formula, space group, functional, ε_s
CsSi3BP4, C2/m, ML-r²SCAN, 8.3
Y2Cu(TeO3)4, Imm2, ML-r2SCAN and HSE06, 12.9
Ag2S2O7, P-1, ML-r²SCAN, 8.4
C40H24N6O8Zn2, P-1, ML-r2SCAN and r2SCAN+rVV10, 4.28
Tl2O2, C2/c, ML-r2SCAN and r2SCAN+rVV10, 19.4
MnGaAs2O8, P-1, "ML-r2SCAN+U, with HSE06's ε∞", 10.7
FeNdS3, Pnma, ML-r2SCAN+U and HSE06, 24.9
Co2LaF7, P21/c, ML-r2SCAN+U and HSE06, 9.0
yttrium orthophosphate, I41/a, ML-r²SCAN, 10.9
MoBi10ZrY3O24, P42nm, ML-r2SCAN+U and HSE06, 35.0
NbV7O20, P4/n, ML-r2SCAN+rVV10, 66
Rh4InAgS8, F-43m, ML-r2SCAN and PBEsol+U, 15.2
NbCoF6, Pc, ML-r2SCAN and HSE06, 6.06
WSc3O6Cl3, P-1, ML-r²SCAN, 15.1
SnNaRbH3O4, P-1, ML-r²SCAN, 7.1
HgTi3Ba3GeO12, Pca21, ML-r2SCANh, 35.2
KLiThTe3, Cmcm, ML-r2SCAN and r2SCAN+rVV10, 12.4
NdO4N, Pcca, ML-r2SCAN and r2SCAN+rVV10, 9.4
SrDy2B2O7, Cmcm, ML-r²SCAN, 13.3
BaCdTe2, Cm, ML-r2SCAN and r2SCAN+rVV10, 13.4
lead(II) sulfate, I41/a, ML-r2SCANh, 30.3
Al2TiO5, Cmcm, ML-r2SCAN+U and HSE06, 15.4
hafnium(IV) nitride, I-43d, ML-r²SCAN, 39.5
CuAu7(SeO3)8, P1, ML-r²SCAN, 8.2